Estimates, from a fitted model

# ML-estimated thermal conductivity [W/(m K)]; ML-estimated rigidity [GPa]; ML-estimated Debye temperature [kelvin]; ML-estimated highest optical phonon frequency [cm⁻¹]
Cs2Sn2IrPb3 = 2.85 12 120 187
LiCo2Br5 = 1.25 9 160 323
LuSI = 2.33 15 160 304
Mn3Te6Ge2 = 1.60 15 160 270
HgAlBS4 = 1.26 26 280 721
K2Te5 = 0.86 9 140 169
As4Na2Zn5 = 1.89 23 260 233
Zr0.96Sc0.04O1.9174 [P42/nmc] = 4.69 80 530 685
NaLu(WO4)2 = 2.85 41 320 924
Tl9SmS6 = 0.481 11 120 269
Al4GaAgSe8 = 1.14 21 250 413
Cs3In2Ni2I10Cl3 = 0.416 6.0 110 257
SiPt5 = 17.5 68 230 338
ScCoCl5 = 1.55 12 220 369
In1.5Si0.5Te5 = 0.462 12 150 368
Mn3Sn2Te6 = 1.17 15 150 200